Q: What does ML-r²SCAN+rVV10 with HSE06 band edges give for the Ni(001)/NaCl(110) (rock salt structure) interface?
A: The barrier height Φ_Bn is 2.27 eV.

Q: What does ML-r²SCAN+rVV10 give for amorphous In81Hf19 oxide (remark: a learned potential made the glass)?
A: The density is 7.42 g cm⁻³.